All results below come from a machine-learned surrogate that estimates what the named method would give; none is a calculation or measurement. Some random noise has been added.

The table lists the ML-estimated HSE06 binding energy (neutral pair relative to its separate neutral parts, positive if bound) for a defect pair in silicon with S on a host lattice site next to the Mn_Si substitutional defect as about 2.02 eV.
For a system consisting of a vacancy decorated with two Se on adjacent substitutional sites in Si (Fd-3m) with a single Fe interstitial attached, the ML-estimated HSE06 interstitial detachment energy (cost of moving the added interstitial far from the cluster, all species neutral) is 2.0 eV.
With exchange and correlation described by ML-estimated HSE06, the cluster binding energy (isolated neutral vacancy and dopants minus the neutral cluster) for the S3SiV cluster in germanium is 6.3 eV.
Evaluating the interstitial-to-cluster binding energy for a single Ta interstitial bound to a monovacancy with one Al substituted in its first shell in Si (Fd-3m) (remark: all defects neutral) with ML-estimated HSE06 gives about 2.5 eV.
Our ML-estimated HSE06 estimate of the incremental interstitial binding energy for an interstitial Ag atom added to a cluster of one N substituted next to a vacancy in Si (Fd-3m) (remark: all defects neutral) is 4.6 eV.
In the ML-estimated HSE06 description of the complex formed when an extra Li atom between lattice sites joins a single SV defect in germanium, the neutral-interstitial binding energy is 2.03 eV.
Using ML-estimated HSE06, we find that the complex binding energy (sum of the two neutral formation energies minus that of the neutral pair) for the nearest-neighbour pair of the W_i defect and an interstitial Hf atom in Ge is 2.16 eV.
